amorphous Hf0.6Sc0.4O1.8 on InAlAs2 / ML-r2SCAN with hybrid band edges (remark: a learned potential made the glass; this method failed a lab check) / CBM of Hf0.6Sc0.4O1.8 relative to InAlAs2: 1.9 eV
Hf15WC16 (space group Cmmm) / ML-DFT (PBEsol) / bulk resistivity at room temperature: 21 uOhm cm
tetragonal CaSr3Ti4O12 (space group P4/mmm), v_O migration, ion charge: -2, path: the easiest / ML-HSE06 on a learned potential's paths / E_mig: 0.6 eV
Na2CuBiF7 (space group Pnma) / ML-r2SCAN meta-GGA / electron effective mass: 22 m_0